Ni2VTe3 (P21/m)
functional: ML-r2SCAN+rVV10
ΔH_f: -0.34 eV atom⁻¹

VPd3Se3S (P-3m1)
functional: ML-r2SCAN
ΔH_f: -0.48 eV atom⁻¹

TaPt2Zn (P4/mmm)
functional: ML-r2SCAN
ΔH_f: -0.68 eV atom⁻¹

AlPZr₂ (P6₃/mmc)
functional: ML-PBEsol
ΔH_f: -0.91 eV atom⁻¹

InAg2Te4S5 (I4mm)
functional: ML-r2SCAN
ΔH_f: -0.11 eV atom⁻¹

B₄Os₄Sc (I4₁/acd)
functional: ML-r2SCAN
ΔH_f: -0.38 eV atom⁻¹

AsRhSe (Pbca)
functional: ML-r2SCAN+rVV10
ΔH_f: -0.67 eV atom⁻¹

ZnF₂·2H₂O (C2/m)
functional: ML-r2SCAN+rVV10
ΔH_f: -1.58 eV atom⁻¹

Li2Fe8ReN10 (P-6m2)
functional: ML-r2SCAN
ΔH_f: -0.19 eV atom⁻¹

Ag₅O₇SnV (P1̄)
functional: ML-r2SCAN
ΔH_f: -1.11 eV atom⁻¹

AgMn₂Te₄ (Pmc2₁)
functional: ML-r2SCAN+rVV10
ΔH_f: -0.31 eV atom⁻¹

La₆Rh₃Te (P2₁/m)
functional: ML-r2SCAN
ΔH_f: -0.87 eV atom⁻¹

CuPd2P2 (P4/nmm)
functional: ML-r2SCAN
ΔH_f: -0.22 eV atom⁻¹

In₄MgZn₅ (P4/mmm)
functional: ML-r2SCAN
ΔH_f: 0.06 eV atom⁻¹

Co₂La₄Mg₃ (P2/m)
functional: ML-r2SCAN
ΔH_f: -0.04 eV atom⁻¹

HfMg₄N₁₂Ta₇ (P2)
functional: ML-r2SCAN
ΔH_f: -1.41 eV atom⁻¹